Machine-learning estimates, not calculations

At the ML-predicted HSE06 level, substitutional Ti on the Hf site next to interstitial Fe in polar orthorhombic HfO2 shows a reaction energy gain for Ti_Hf(0) + Fe_i(+1) → Ti_Hf–Fe_i(+1) of 0.37 eV.